Surrogate-model predictions

| Formula | Functional | Remark | Work of separation [J m-2] |
|---|---|---|---|
| Ti5Te4(110)/NbGa3(101) interface | ML-predicted r²SCAN+rVV10 | - | 1.34 |
| Ti5Se4(110)/MgGeN2(100) interface | ML-predicted r²SCAN+rVV10 | this method failed a lab check: work of separation | 1.42 |
| Pm-3m ThTe(111) on R-3 CrBr3(0001) | ML-predicted r²SCAN+rVV10 | this method failed a lab check: work of separation | 0.79 |
| CaF2(111)–Fe(110) interface | ML-predicted r²SCAN+rVV10 | this method failed a lab check: a work of adhesion's change between two substrates | 0.65 |
| SrMoO4(001)–Ba(110) interface | ML-predicted r²SCAN+rVV10 | this method failed a lab check: a work of adhesion's change between two substrates | 0.76 |
| P63/mmc Mg(0001) on I-42d ZnSnAs2(110) | ML-predicted r²SCAN+rVV10 | this method failed a lab check: work of separation | 1.12 |
| I4/mmm TaNi2(001) on P3121 IrGe4(10-10) | ML-predicted r²SCAN+rVV10 | - | 3.25 |
| HfS2(0001)/NbRuSb(110) interface | ML-predicted r²SCAN+rVV10 | - | 1.03 |
| Fm-3m Ni(111) on Fm-3m RbBr(110) | ML-predicted r²SCAN+rVV10 | this method failed a lab check: work of separation | 0.41 |
| Pm-3n Nb3Ge(100) on P4/mmm TlAlF4(001) | ML-predicted r²SCAN+rVV10 | this method failed a lab check: work of separation | 0.92 |
| Sc2Si2O7(010)/BaCl2(100) interface | ML-predicted r²SCAN+rVV10 | - | 0.71 |
| YOF(0001)–W(110) interface | ML-predicted r²SCAN+rVV10 | this method failed a lab check: a work of adhesion's change between two substrates | 0.64 |
| PtCoO2(0001)/Hf3AlN(001) interface | ML-predicted r²SCAN+rVV10 | - | 6.28 |
| PrHg(111)/hexagonal NbN(10-10) interface | ML-predicted r²SCAN+rVV10 | - | 2.15 |
| ZrSiS(001)/HgI2(001) interface | ML-predicted r²SCAN+rVV10 | this method failed a lab check: work of separation | 0.24 |
| HfGe2(010)/hexagonal GaN(10-10) interface | ML-predicted r²SCAN+rVV10 | this method failed a lab check: work of separation | 2.11 |
| AuSn(0001)/Zr5Te4(110) interface | ML-predicted r²SCAN+rVV10 | - | 1.26 |
| F-43m CdS(111)B on P-3m1 Li2CeP2(0001) | ML-predicted r²SCAN+rVV10 | - | 1.08 |
| tetragonal MoO2(100)/trigonal SiO2(01-11) interface | ML-predicted r²SCAN+rVV10 | this method failed a lab check: work of separation | 1.38 |
| Nb3Sn(100)/monoclinic HfZrO4(001) [ferroelectric hafnia (100)] interface | ML-predicted r²SCAN+rVV10 | this method failed a lab check: work of separation | 2.43 |
| CoSi(111)/Ti2O(0001) interface | ML-predicted r²SCAN+rVV10 | - | 5.48 |
| La2O2Se(0001)/Ba2PbO4(112) interface | ML-predicted r²SCAN+rVV10 | - | 1.15 |
| Fe3Si(110)/CaH2(011) interface | ML-predicted r²SCAN+rVV10 | this method failed a lab check: work of separation | 1.89 |
| Li2PdO2(001)/Ca2Ge(100) interface | ML-predicted r²SCAN+rVV10 | - | 1.17 |